Values estimated by a neural network for materials that may not exist (not simulated directly)

With ML-r²SCAN, we obtain for the (001) surface of ScZr2Sn (Cmcm) a meta-GGA (r2SCAN) adsorption energy for *H of -1.3 eV.
With ML-r²SCAN, we obtain for trigonal Ti8Co7Cu3Pd14(11-22) surface (#157) a surface energy of 2.0 J m-2.
With ML-r²SCAN, we obtain for GeP2 (Cmcm) a B0 of 31 GPa.
Calculations on the (311) surface of Mg6Ti9N16 (C2/m) with ML-r²SCAN yield a surface energy of 1.2 J m-2.
Calculations on iron(110) in contact with disilicon dinitride oxide (110) with ML-r2SCAN+rVV10 with HSE06 band edges yield an n-type barrier height of 3.9 eV.
With ML-HSE, we obtain for monoclinic Rb3HfNbSn3O12 (#9) an estimated bandgap of 4.1 eV.
With ML-r2SCAN+rVV10, we obtain for cubic NaCaP (#216) an isotopically pure average lattice thermal conductivity at 300 K (r2SCAN, BTE) of 8 W m-1 K-1.
Calculations on a neutral Au vacancy in MoAu3 (P63/mcm) (Au-rich) with ML-r²SCAN yield an E_form of 0.8 eV.
With ML-r2SCAN+rVV10 with HSE06 band edges, we obtain for N on Se's site in Ba2Ga2W7Se19 (P-1) (remark: further charges may be stable) an acceptor ionization energy (0/-1) of 0.4 eV.
With ML-HSE06 + spin-orbit coupling, we obtain for the AlxGa1−xSb (x = 0.0625)/CdxMg1−xSe (x = 0.3125) interface, pseudomorphic on In0.49Ga0.51As(001) (remark: this method failed a lab check) a VBM of Al0.0625Ga0.9375Sb relative to Cd0.3125Mg0.6875Se of 2.3 eV.
With ML-HSE06 + spin-orbit coupling, we obtain for the In0.8125Al0.1875As0.625P0.375/In0.4375Ga0.5625As0.5625P0.4375 interface, pseudomorphic on InP(110) (remark: this method failed a lab check) a CBM of In0.4375Ga0.5625As0.5625P0.4375 relative to In0.8125Al0.1875As0.625P0.375 of -0.2 eV.
With ML-r2SCAN, quasi-harmonic to first order, we obtain for Ca2PdIn8 (P4/mmm) a mean linear thermal expansion coefficient at 300 K from r2SCAN of 19 ×10⁻⁶ K⁻¹.
Calculations on monoclinic ThZrSe2O2 (#10) with ML-HSE yield a high-frequency dielectric constant of 6.7.
With ML-r2SCAN+rVV10 with HSE06 band edges, we obtain for P21/m Ta2Se3(10-1) on F-43m InAs(110) (remark: this method failed a lab check) an n-type barrier height of -0.2 eV.
Calculations on a η′-Cu6Sn5(001)/antifluorite potassium telluride (111) stack with ML-r2SCAN+rVV10 (remark: this method failed a lab check) yield an interface separation energy of 0.6 J m-2.
With ML-r2SCAN+rVV10 with HSE06 band edges, we obtain for the cubic rubidium hexachloroplatinate (111)/cubic rubidium hexachlorotellurate (100) heterojunction a VBM of Rb2PtCl6 relative to Rb2TeCl6 of -1.6 eV.
Calculations on monoclinic Sr5FeMo4O15(101) surface (#12) with ML-r²SCAN yield an E_vac − EF of 3.3 eV.
Calculations on cubic HgSc2Se4(311) surface (#227) with ML-r²SCAN yield a surface energy of 0.5 J m-2.
Calculations on monoclinic C8H10N6O5(100) surface (#4) (from the bulk band edges) with ML-HSE yield an ionization energy of 6.8 eV.
With ML-r²SCAN, we obtain for the (110) surface of Li12Ac3BiI18Cl6 (Cm) an ionization energy of 6.6 eV.
Calculations on trigonal KCeCoF6 (#163) with ML-r2SCAN+U (remark: without LO-TO splitting) yield a highest-frequency Γ mode without LO–TO splitting of 456 cm⁻¹.
Calculations on rhombohedral PdGeF6 (#148) with ML-r2SCAN and HSE06 yield a high-frequency dielectric constant of 2.4.
Calculations on orthorhombic GaTiN2 (#62) with ML-r2SCAN, quasi-harmonic to first order yield a mean linear thermal expansion coefficient at 300 K from r2SCAN of 7 ×10⁻⁶ K⁻¹.
With ML-r2SCAN+rVV10 with HSE06 band edges, we obtain for fcc aluminum(100) on top of monoclinic indium germanate (010) (remark: this method failed a lab check) an n-type barrier height of -0.2 eV.
Calculations on triclinic C22H30N2O12 (#2) with ML-r2SCAN+rVV10 yield an estimated bandgap of 3.0 eV.
Calculations on crystalline Nb3YN4 on amorphous SiO2 with ML-r²SCAN (remark: a learned potential made the glass; this method failed a lab check) yield a WF_eff of 3.4 eV.
Calculations on the GaAs1−xSbx (x = 0.9375)/InxAl1−xP (x = 0.75) interface, pseudomorphic on GaSb(001) with ML-HSE06 + spin-orbit coupling (remark: this method failed a lab check) yield a VBM of GaAs0.0625Sb0.9375 relative to In0.75Al0.25P of 0.8 eV.
Calculations on the interface between trinickel aluminide and amorphous hafnium silicate with ML-r²SCAN (remark: a learned potential made the glass; this method failed a lab check) yield a WF_eff of 4.4 eV.
Calculations on Sr3Y2O6 (R-3) with ML-HSE yield a high-frequency dielectric constant of 3.4.
With ML-r2SCAN+rVV10, we obtain for amorphous As37S40Se23 (remark: a learned potential made the glass) a density of 3.5 g/cc.
With ML-HSE, we obtain for Pr on Ga's site in GaAl3N4 (P-43m) (remark: further charges may be stable; 4f levels left out) an E(+1/0) - E_VBM of 0.6 eV.
Calculations on P63/mmc V2AlC(0001) on I-42d AgAlSe2(101) with ML-r2SCAN+rVV10 (remark: this method failed a lab check) yield an interface separation energy of 2.5 J m-2.